Estimates, from a fitted model

The material of interest, Rb₀.₁₃Cs₀.₈₇HgI₃, has an ML-estimated bandgap of 2.64 eV.
The material of interest, SbSe₀.₀₅S₀.₉₅I, has an ML-estimated bandgap of 2.31 eV.
The material of interest, Cs₂MnSb₂H₂O₈F₂, has an ML-estimated bulk modulus B of 43.8 GPa.
The material of interest, NiO₂, has an ML-estimated formation enthalpy of -0.82 eV/atom.
The material of interest, SrSi₃.₄Al₀.₆, has an ML-estimated work function of 3.81 eV.
The material of interest, NaGaSi₃S₈, has an ML-estimated bandgap of 3.79 eV.
The material of interest, NbO₀.₈₉N₀.₉₂Br₀.₀₈ (P2₁/c, no. 14), has an ML-estimated bandgap of 2.86 eV.
The material of interest, Ta₀.₈₁CoSb₀.₉₇P₀.₀₃, has an ML-estimated lattice thermal conductivity of 1.43 W/m·K.
The material of interest, Y₂Co₂Te₂O₃, has an ML-estimated volume per atom of 16.49 Å³.
The material of interest, Rb₂AgScBr₄.₄₄I₁.₅₆, has an ML-estimated bandgap of 3.06 eV.
The material of interest, GaAs₀.₉₆Bi₀.₀₄, has an ML-estimated bandgap of 1.27 eV.
The material of interest, HfAl₂Co₂, has an ML-estimated volume per atom of 14.78 Å³.
The material of interest, YPd, has an ML-estimated melting point of 1663 kelvins.
The material of interest, InRhS3, has an ML-estimated bandgap of 1.20 eV.
The material of interest, RbTbSiS₄ (P2₁2₁2₁, no. 19), has an ML-estimated bandgap of 3.57 eV.
The material of interest, Pr2SiO5 (P21/c), has an ML-estimated bandgap of 5.66 eV.